Surrogate-model predictions

When Mo_i^+3 in Al2O3 (C2/m) (θ-phase) is calculated with surrogate HSE06, the migration energy is 1.65 eV.